Learned estimates of DFT results for materials that may not exist:

compound  method  remark  result
amorphous Si47Al30Tb23 oxynitride with 15% N  ML-r2SCAN  a learned potential made the glass  estimated band gap (tail states included) 3.73 eV
amorphous Si41Se59  ML-r2SCAN+D3  a learned potential made the glass  estimated electronic gap not counting tail states 2.23 eV
a-Ge<sub>0.3</sub>Te<sub>0.11</sub>Se<sub>0.59</sub>  ML-r2SCAN+D3  a learned potential made the glass  estimated electronic gap not counting tail states 1.53 eV
a-Si<sub>0.41</sub>Sr<sub>0.39</sub>Mg<sub>0.2</sub>O<sub>1.41</sub>  ML-r2SCAN  a learned potential made the glass  estimated band gap (tail states included) 4.18 eV
a-Ga<sub>0.83</sub>Ta<sub>0.17</sub>O<sub>1.67</sub>  ML-HSE06  a learned potential made the glass  estimated band gap (tail states included) 4.45 eV
a-Ge<sub>0.17</sub>Sb<sub>0.21</sub>S<sub>0.62</sub>  ML-r2SCAN+D3  a learned potential made the glass  estimated electronic gap not counting tail states 2.19 eV
a-Si28As36Te14Se22  ML-HSE06  a learned potential made the glass  estimated electronic gap not counting tail states 1.97 eV
amorphous Mg63Si37 oxynitride with 12% N  ML-r2SCAN  a learned potential made the glass  estimated band gap (tail states included) 3.39 eV